Estimated by a model fitted to DFT

Crystal; Space group; Case; Method; Remark; Result
α-SnO; P4/nmm; complex of Sc occupying one Sn site and substitutional In on the Sn site at nearest-neighbour separation; ML-estimated HSE06; shallow levels aren't counted; transition level above valence band (0/-2) 0.51 eV
hexagonal La2O3; P-3m1; complex of La on the O sublattice and the K interstitial at nearest-neighbour separation; ML-HSE06; shallow levels aren't counted; 0/-2 ionization level above the VBM 5.1 eV
diamond; -; Ag replacing a C atom next to a Si atom occupying a C site; ML-predicted HSE06; shallow levels aren't counted; location of ε(0/-1) above the valence band edge 1.55 eV
rutile SnO2; -; S occupying one O site and the F-on-O substitution on neighbouring sites; ML-HSE06; shallow levels aren't counted; ε(+5/+3) above the valence band maximum 0.55 eV
rutile TiO2; P42/mnm; Mn_Ti-Ti_i complex; ML-predicted HSE06; shallow levels aren't counted; transition level above valence band (+1/0) 3.21 eV
tetragonal SrTiO3; I4/mcm; vacant oxygen site paired with an extra, interstitial iron atom; surrogate HSE06; shallow levels aren't counted; ε(+3/+2) above the valence band maximum 3.04 eV
β-Ga2O3; C2/m; P_O-K_i complex; surrogate HSE06; shallow levels aren't counted; E(+4/+2) − E_VBM 1.44 eV
bulk 2H-WSe2; -; complex of Li in place of one W atom and Sc substituting for W; ML-HSE06; shallow levels aren't counted; transition level for 0/-1 relative to the VBM 0.57 eV
Hf0.5Zr0.5O2 in hafnia's polar orthorhombic form, with Hf and Zr in alternate (001) planes; -; Be_Zr-Be_Zr pair; ML-predicted HSE06; shallow levels aren't counted; transition level above valence band (0/-2) 1.67 eV
rhombohedral LaAlO3; R-3c; F_i defect paired with substitutional C on the Al site at nearest-neighbour distance; ML-HSE06; shallow levels aren't counted; location of ε(+1/0) above the valence band edge 0.94 eV
silicon; -; complex of platinum in place of one silicon atom and interstitial chlorine; ML-predicted HSE06; shallow levels aren't counted; +1/0 ionization level above the VBM 0.58 eV
HfO2; Pca21; Be replacing a Hf atom paired with N replacing an O atom; ML-estimated HSE06; shallow levels aren't counted; +3/+2 thermodynamic level (from VBM) 2 eV
α-quartz GeO2; -; C substituting for O and Li at a site normally held by Ge side by side; estimated HSE06; shallow levels aren't counted; transition level above valence band (0/-1) 3.67 eV
wurtzite AlN; P63mc; Ge_Al-Mn_Al pair; ML-estimated HSE06; shallow levels aren't counted; ε(+3/+2) − E_V 0.08 eV
ceria (CeO2); Fm-3m; first-neighbour pair formed by substitutional Ta on the Ce site and Sr on the Ce sublattice; ML-predicted HSE06; shallow levels aren't counted; 0/-1 level relative to the VBM 0.89 eV
BN; F-43m; O on N's site next to Zr on B's site; ML-estimated HSE06; shallow levels aren't counted; ε(0/-2) referenced to the valence band edge 5.21 eV
wurtzite GaN; -; F interstitial with the Na_Ga substitutional defect as its nearest neighbour; estimated HSE06; shallow levels aren't counted; transition level above valence band (+1/0) 0.41 eV
4H-SiC; -; nearest-neighbour pair of an extra Cr atom between lattice sites and a vacancy left by a missing C atom; surrogate HSE06; shallow levels aren't counted; +2/+1 thermodynamic level (from VBM) 0.9 eV
zinc-blende SiGe; F-43m; first-neighbour pair formed by the Zn_Ge substitutional defect and one Al atom in place of a host Si atom, an ordered alloy; ML-HSE06; shallow levels aren't counted; ε(-1/-2) − E_V 0.3 eV
zinc-blende GaAs; -; nearest-neighbor pair of an extra, interstitial Fe atom and Zn substituting for Ga; ML-predicted HSE06; shallow levels aren't counted; ε(+1/0) referenced to the valence band edge 0.01 eV
cubic Y2O3; Ia-3; complex of a substitutional scandium impurity at the yttrium site and a vanadium interstitial; estimated HSE06; shallow levels aren't counted; (-2/-1) level relative to the valence band maximum 5.54 eV
periclase (MgO); -; O vacancy next to one Sb atom in place of a host Mg atom; ML-predicted HSE06; shallow levels aren't counted; position of the +2/+1 level above the VBM 3.2 eV
wurtzite ZnO; -; substitutional In on the Zn site as a nearest neighbour of an extra Ni atom between lattice sites; ML-HSE06; shallow levels aren't counted; thermodynamic charge transition level (+2/+1) from the valence band 1.65 eV
α-Al2O3; -; nearest-neighbor pair of the Al vacancy and Lu at an Al site; ML-estimated HSE06; shallow levels aren't counted; +2/+1 thermodynamic level (from VBM) 0.66 eV